Machine-learning estimates, not calculations

With estimated r2SCAN, we obtain for interstitial Co diffusion in diamond-cubic silicon (singly negative) a migration barrier of 0.34 eV. With ML-HSE06, we obtain for the Cu–P complex (Cu_{Si}–P_{Si}) in α-quartz silica (remark: shallow levels aren't counted) a charge-state transition level (-1/-2) referenced to the VBM of 4.24 eV. With surrogate r2SCAN, we obtain for V_{Zn}-mediated Sr_{Zn} diffusion in zinc blende ZnSe (doubly negative) a migration barrier of 1.85 eV. With ML-HSE06, we obtain for the As–Se complex (As_{C}–Se_{C}) in zinc blende silicon carbide (remark: shallow levels aren't counted) a charge-state transition level (+2/+1) referenced to the VBM of 2.13 eV. With ML-predicted HSE06, we obtain for the Sn–F complex (Sn_{Ga}–F_{i}) in zinc blende gallium arsenide [No. 216] an Eb (energy cost of separating the pair) for neutral defects of 1.64 eV. Calculations on the C–Nb complex (C_{O}–Nb_{Hf}) in polar orthorhombic hafnium oxide [No. 29] with estimated HSE06 yield an Eb (energy cost of separating the pair) for (C_{O}–Nb_{Hf})••• from C_{O}•• + Nb_{Hf}• of 0.79 eV. With surrogate r2SCAN, we obtain for interstitial vanadium diffusion in zinc blende ZnTe (net charge 0) a migration barrier of 1 eV. With ML-estimated r2SCAN, we obtain for Mo migration by the vacancy mechanism in ZnS [F-43m] (zinc-blende, on Zn's site, paired with a vacancy of Zn, charge 0) a migration barrier of 1.75 eV. With ML-estimated HSE06, we obtain for the C–Re complex (C_{Si}–Re_{Si}) in β-silicon nitride an Eb (energy cost of separating the pair) for (C_{Si}–Re_{Si})′′′ from C_{Si}′′ + Re_{Si}′ of 1.01 eV. Calculations on the Cu–Mg complex (Cu_{In}–Mg_{In}) in bixbyite indium oxide with surrogate HSE06 yield an Eb (energy cost of separating the pair) for (Cu_{In}–Mg_{In})• from Cu_{In}• + Mg_{In}× of 0.94 eV. Calculations on the Cu–Ge complex (Cu_{C}–Ge_{C}) in cubic diamond (carbon) with ML-estimated HSE06 yield an Eb (energy cost of separating the pair) for (Cu_{C}–Ge_{C})× from Cu_{C}× + Ge_{C}× of 1.36 eV. With ML-predicted HSE06, we obtain for Fe on Zr's site next to interstitial F in monoclinic ZrO2 [P21/c] (remark: shallow levels aren't counted) a charge-state transition level (-2/-3) referenced to the VBM of 3.48 eV. Calculations on the Fe–Mg complex (Fe_{Cd}–Mg_{Cd}) in zinc blende cadmium telluride [No. 216] with ML-predicted HSE06 (remark: shallow levels aren't counted) yield a charge-state transition level (+1/0) referenced to the VBM of 0.06 eV. With surrogate HSE06, we obtain for the Si–Mn complex (Si_{Ge}–Mn_{i}) in tetragonal germanium dioxide an Eb (energy cost of separating the pair) for neutral defects of 0.17 eV. With ML-HSE06, we obtain for the Na–O complex (Na_{Ga}–O_{i}) in monoclinic gallium oxide an Eb (energy cost of separating the pair) for (Na_{Ga}–O_{i})•• from Na_{Ga}• + O_{i}• of 1.57 eV. With surrogate r2SCAN, we obtain for interstitial C diffusion in θ-alumina (net charge 0) a migration barrier of 1.52 eV. Calculations on Zr on Ti's site next to a vacancy of Ti in anatase TiO2 [I41/amd] with surrogate HSE06 yield an Eb (energy cost of separating the pair) for (Zr_{Ti}–V_{Ti})• from Zr_{Ti}× + V_{Ti}× + h⁺ of 0.48 eV. Calculations on the Be–La complex (Be_{Hf}–La_{Si}) in zircon-type hafnium silicate with ML-predicted HSE06 yield an Eb (energy cost of separating the pair) for Fermi level at the conduction band minimum of 0.33 eV. With surrogate HSE06, we obtain for the Se–vacancy complex (Se_{N}–V_{Ga}) in hexagonal gallium nitride (remark: shallow levels aren't counted) a charge-state transition level (+1/0) referenced to the VBM of 0.98 eV. With estimated HSE06, we obtain for Be on In's site next to interstitial F in zinc-blende InP [F-43m] an Eb (energy cost of separating the pair) for Fermi level at the conduction band minimum of -0.34 eV. With ML-estimated r2SCAN, we obtain for interstitial F diffusion in fcc gold a migration barrier of 0.34 eV. Calculations on the H–Li complex (H_{i}–Li_{i}) in sinoite (disilicon dinitride oxide) with surrogate HSE06 yield an Eb (energy cost of separating the pair) for (H_{i}–Li_{i})′′ from H_{i}′ + Li_{i}′ of -0.21 eV. With ML-HSE06, we obtain for Ba on Ca's site next to C on F's site in CaF2 [Fm-3m] (remark: shallow levels aren't counted) a charge-state transition level (+1/0) under the CBM of 4.62 eV. Calculations on Lu on B's site next to a vacancy of N in h-BN [P63/mmc] with ML-predicted HSE06 yield an Eb (energy cost of separating the pair) for (Lu_{B}–V_{N})× from Lu_{B}× + V_{N}× of 3.91 eV.